These calculated values have been blurred a little, so none is exact

diamond cubic Si in Fd-3m, S at a site normally held by Si and the S-on-Si substitution on neighbouring sites; approximate HSE06; complex binding energy, S_Si(0) + S_Si(0) → S_Si–S_Si(0): 2.52 eV
monoclinic HfO2 in P21/c, single F interstitial and Nb at a site normally held by Hf on neighbouring sites; approximate HSE06 (remark: Nb_Hf–F_i can rearrange into a lower defect; F_i can rearrange into a lower defect); binding energy for Nb_Hf(0) + F_i(-1) → Nb_Hf–F_i(-1): -0.36 eV